These calculated values have been blurred a little, so none is exact

ferroelectric orthorhombic hafnium oxide, substitutional La impurity at the Hf site adjacent to a substitutional La impurity at the Hf site (La<sub>Hf</sub>–La<sub>Hf</sub>)
functional: approximate DFT-HSE06
association energy (positive = bound) for neutral defects: 0.11 eV